Estimates for ideal, clean interfaces

Within surrogate r2SCAN+rVV10, a RuO2(100) [P42/mnm]/Cu3NbS4(110) [P-43m] stack (remark: this method failed a lab check: work of separation) is found to have a work of separation of 1.3 J/m².